Approximate values: calculated results with some random noise added.

The Eb for Si_La^{•} + O_i^{••} ⇌ (Si_La-O_i)^{•••} (positive if bound) obtained with approximate DFT-HSE06 for Si on La's site next to interstitial O in hexagonal La2O3 (P-3m1) (remark: the host may rearrange around O_i(+2)) is about -0.09 eV.
In approximate r²SCAN+rVV10 with HSE06 band edges, the conduction band offset of BaZrN2 with respect to Ba2In2O5 associated with tetragonal BaZrN2(001)/orthorhombic Ba2In2O5(100) is about 1.7 eV.
System: tetragonal TiAl3(112)/rhombohedral LiNbO3(11-20) (remark: this method failed a lab check: work of separation); functional: approximate r²SCAN+rVV10; ideal work of separation: 0.81 J m-2.
Here the E(Si site, 5th atomic layer of Si) − E(main interface site) for a substitutional Zn impurity (Ge or Si site) at the Si0.5Ge0.5-on-Si(110) interface (sheet concentration of 1.19×10¹⁴ atoms/cm²) (remark: the alloy is an ordered stand-in) is given by approximate DFT-r2SCAN as about 0.43 eV.
When a-Ti0.50(Si,Ge)0.50/Si0.5Ge0.5 (contact sample 2, dopant: As on Ge, plane 4, site 3, NN: 1 Ge, 3 Si) is treated with approximate r²SCAN (VASP, unrelaxed), the dopant segregation energy referenced to the bulk is -0.30 eV.
If approximate DFT-r2SCAN is used for diffusion of interstitial fluorine in ordered Si0.5Ge0.5 (F-43m, ordered zinc-blende, q=-1), the resulting energy barrier for three-dimensional migration is 1.02 eV.
